Machine-learning estimates, not calculations

crystal & theory & remark & result \\
\hline
I4/mcm CoSn2(101) on P42/nmc HfO2(001) & ML-predicted r2SCAN+rVV10 & this method failed a lab check: work of separation & work of separation (WoS) 0.5 J m-2 \\
TaSi$_{2}$(0001) [P6$_{4}$22]/SiO$_{2}$(10-10) [P3$_{2}$21] & ML-predicted r2SCAN+rVV10 & this method failed a lab check: work of separation & work of separation (WoS) 2.7 J m-2 \\
SrPd$_{2}$(111) [Fd-3m]/WN(10-10) [P-6m2] & ML-predicted r2SCAN+rVV10 & - & work of separation (WoS) 2 J m-2 \\
Ag(001) on Nb-ended NbB2(0001) (aluminium diboride structure) & ML-predicted r2SCAN+rVV10 & this method has passed no lab check, and failed one on pairs that react & interfacial cleavage energy 3.2 J m-2 \\